Machine-learning estimates, not calculations

Formula & Space group & Case & Method & Remark & Result \\
\hline
wurtzite GaN & - & C substituting for Ga paired with one Li atom in an interstitial position at nearest-neighbour distance & surrogate HSE06 & shallow levels aren't counted & transition level below conduction band (+1/0) 0.3 eV \\
zinc-blende InP & - & complex of a B atom occupying an In site and P on the In site & ML-HSE06 & shallow levels aren't counted & ε(+2/+1) measured down from the conduction band edge 0.45 eV \\
sphalerite ZnSe & - & O-on-Se substitution directly beside W on the Zn sublattice & surrogate HSE06 & shallow levels aren't counted & distance of the +1/0 level below the conduction band 0.89 eV \\
hexagonal La2O3 & - & manganese on the lanthanum site next to phosphorus in place of one oxygen atom & surrogate HSE06 & shallow levels aren't counted & ε(+7/+5) measured down from the conduction band edge 3.97 eV \\
wurtzite AlN & - & complex of a Mg atom occupying an Al site and Si on the N site & ML-predicted HSE06 & shallow levels aren't counted & 0/-1 level below the conduction band minimum 2.86 eV \\
silicon & - & single B atom replacing Si adjacent to K occupying one Si site & estimated HSE06 & shallow levels aren't counted & +2/+1 transition level relative to the CBM (downward) 1.1 eV \\
HfZrO4 & Pc & manganese at a zirconium site paired with substitutional yttrium on the hafnium sublattice, an ordered alloy & ML-estimated HSE06 & shallow levels aren't counted & ε(+1/0) measured down from the conduction band edge 4.76 eV \\
beta-Si3N4 & P63/m & O on the N sublattice next to the Be interstitial & ML-HSE06 & shallow levels aren't counted & transition level below conduction band (-1/-3) 0.59 eV \\
rutile SnO2 & - & one Mg atom in place of a host Sn atom directly beside a single Al atom replacing Sn & ML-HSE06 & shallow levels aren't counted & transition level below conduction band (+1/0) 2.43 eV \\
monoclinic HfO2 & - & B on Hf's site next to La on Hf's site & ML-HSE06 & shallow levels aren't counted & E_C − ε(-1/-2) 4.1 eV \\
zinc-blende AlAs & - & K occupying one Al site with substitutional B on the Al site as its nearest neighbour & ML-estimated HSE06 & shallow levels aren't counted & +2/0 thermodynamic level below the CBM 1.93 eV \\
monoclinic ZrO2 & - & nearest-neighbor pair of interstitial K and the Zr vacancy & ML-HSE06 & shallow levels aren't counted & +1/-1 thermodynamic level below the CBM 3.6 eV \\
zinc-blende GaSb & - & nearest-neighbour configuration of substitutional W on the Ga site and Si on the Sb sublattice & ML-HSE06 & shallow levels aren't counted & 0/-1 transition level relative to the CBM (downward) 0.01 eV \\
β-Ga2O3 & - & Li on Ga's site next to Te on O's site & surrogate HSE06 & shallow levels aren't counted & distance of the +4/+2 level below the conduction band 2.75 eV \\
cubic diamond (C) & - & In_C-S_C pair & ML-predicted HSE06 & shallow levels aren't counted & +1/0 thermodynamic level below the CBM 1.41 eV \\
InGaZnO4 & P2/m & Re on the In sublattice immediately neighbouring the O_i defect, an ordered alloy & ML-estimated HSE06 & shallow levels aren't counted & ε(+1/0) measured down from the conduction band edge 0.19 eV \\